Estimated by a model fitted to DFT

Formula & Method & Remark & Ideal work of separation [J/m^2] \\
\hline
CuPd (110) on top of Ti-terminated Ti5Si3 (0001) & surrogate r2SCAN+rVV10 & this method has passed no lab check, and failed one on pairs that react & 3.97 \\
cubic LaMg2 (111) on top of orthorhombic MoGe2 (001) & surrogate r2SCAN+rVV10 & - & 2.85 \\
cubic LuRh2 (110) on top of cubic Al (100) & surrogate r2SCAN+rVV10 & - & 4.27 \\
cubic GdSb (100) on top of trigonal CdAs2O6 (10-12) & surrogate r2SCAN+rVV10 & this method failed a lab check: work of separation & 1.89 \\
cubic TlBr (110) on top of tetragonal BaSrTi2O6 (100) [perovskite (110)] & surrogate r2SCAN+rVV10 & - & 0.59 \\
I4/m Hf5Te4(110) on Pm-3m TlCl(100) & surrogate r2SCAN+rVV10 & this method failed a lab check: work of separation & 0.34 \\
trigonal SiO2 (01-11) on top of orthorhombic Ag3PS4 (100) & surrogate r2SCAN+rVV10 & - & 0.7 \\
tetragonal TiH2 (101) on top of hexagonal Ni3N (0001) & surrogate r2SCAN+rVV10 & - & 3.25 \\
Ru (0001) on top of SrMoO3 (110) & surrogate r2SCAN+rVV10 & this method has passed no lab check, and failed one on pairs that react & 2.3 \\
hexagonal Sr (0001) on top of hexagonal Pt2Si3 (0001) & surrogate r2SCAN+rVV10 & - & 2.24 \\
hexagonal NbN (10-10) on top of tetragonal SrS2 (001) & surrogate r2SCAN+rVV10 & this method failed a lab check: work of separation & 0.47 \\
orthorhombic Ca2Si (001) on top of orthorhombic GeSe (100) & surrogate r2SCAN+rVV10 & - & 1.2 \\
tetragonal CuPN2 (100) on top of monoclinic Ga4GeO8 (20-1) & surrogate r2SCAN+rVV10 & - & 0.93 \\
hexagonal YCu5 (11-21) on top of cubic MgPd (110) & surrogate r2SCAN+rVV10 & - & 2.55 \\
cubic YPd3 (111) on top of rhombohedral PdCoO2 (0001) & surrogate r2SCAN+rVV10 & - & 4.27 \\
Pm-3n Mo3Ga(110) on R-3m BaTiF6(10-10) & surrogate r2SCAN+rVV10 & this method failed a lab check: work of separation & 0.76 \\
cubic ThRh3 (100) on top of cubic NaBr (100) & surrogate r2SCAN+rVV10 & this method failed a lab check: work of separation & 0.8 \\
Cmcm YGe3(010) on R-3 Pd20Te7(01-12) & surrogate r2SCAN+rVV10 & - & 2.93 \\
Ca (111) on top of C-terminated Ti3AlC (111) & surrogate r2SCAN+rVV10 & this method has passed no lab check, and failed one on pairs that react & 2.59 \\
tetragonal CoPt (100) on top of hexagonal Zr5Si3 (10-11) & surrogate r2SCAN+rVV10 & - & 4.41 \\
rhombohedral Ni3Se2 (01-12) on top of cubic Ni3Ge (110) & surrogate r2SCAN+rVV10 & - & 2.42 \\
I4/mcm Mo5Si3(101) on R-3c IrF3(01-12) & surrogate r2SCAN+rVV10 & this method failed a lab check: work of separation & 2.93 \\
F-43m ZnTe(110) on Im-3 IrAs3(110) & surrogate r2SCAN+rVV10 & - & 1.05 \\
tetragonal Sn (110) on top of tetragonal Ta2B (101) & surrogate r2SCAN+rVV10 & - & 3.06 \\